Machine-learning estimates, not calculations

Calculations on Pm-3m YbIn(100) on Pm-3m HoRh(110) with ML-r2SCAN+rVV10 yield a work of separation W_sep of 2.36 J m⁻².

Calculations on I4/mcm CuAl2(101) on P63/mmc LiO(10-10) with ML-r2SCAN+rVV10 (remark: this method failed a lab check: work of separation) yield a work of separation W_sep of 4.56 J m⁻².

With ML-r2SCAN+rVV10, we obtain for a LaRhO₃ (110)/SiS₂ (100) stack a work of separation W_sep of 0.72 J m⁻².

Calculations on a ThN (111)/In (001) stack with ML-r2SCAN+rVV10 yield a work of separation W_sep of 2.33 J m⁻².

With ML-r2SCAN+rVV10, we obtain for a Cu (111)/CaAg (001) stack a work of separation W_sep of 2.27 J m⁻².

With ML-r2SCAN+rVV10, we obtain for a TmMg (110)/Cu (111) stack a work of separation W_sep of 2.96 J m⁻².

Calculations on P63/mmc Ti3SiC2(0001) on P6/mmm ZrB2(10-11) with ML-r2SCAN+rVV10 yield a work of separation W_sep of 3.97 J m⁻².

With ML-r2SCAN+rVV10, we obtain for a Mg (101̄0)/hexagonal CdS (101̄0) stack (remark: this method failed a lab check: work of separation) a work of separation W_sep of 0.89 J m⁻².

With ML-r2SCAN+rVV10, we obtain for a MgCu₂ (111)/NbSi₂ (0001) stack a work of separation W_sep of 4.16 J m⁻².

With ML-r2SCAN+rVV10, we obtain for P63/mmc ZrNi3(10-10) on Pnma NiSi(001) a work of separation W_sep of 4.04 J m⁻².

Calculations on a film of La (001) on PtSi (210) with ML-r2SCAN+rVV10 (remark: this method has passed no lab check, and failed one on pairs that react) yield a work of separation W_sep of 3.18 J m⁻².

Calculations on a K₃Bi (101̄0)/hexagonal GaN (101̄0) stack with ML-r2SCAN+rVV10 yield a work of separation W_sep of 1.02 J m⁻².

With ML-r2SCAN+rVV10, we obtain for a BaAg₅ (101̄0)/NaHF₂ (112̄0) stack (remark: this method failed a lab check: work of separation) a work of separation W_sep of 0.51 J m⁻².

With ML-r2SCAN+rVV10, we obtain for a RbF (100)/Th₂N₂Te (101) stack a work of separation W_sep of 0.76 J m⁻².

Calculations on a Sb (0001)/Pd₄S (100) stack with ML-r2SCAN+rVV10 yield a work of separation W_sep of 1.98 J m⁻².

Calculations on Pm-3m CoAl(110) on F-43m InP(110) with ML-r2SCAN+rVV10 (remark: this method failed a lab check: work of separation) yield a work of separation W_sep of 2.22 J m⁻².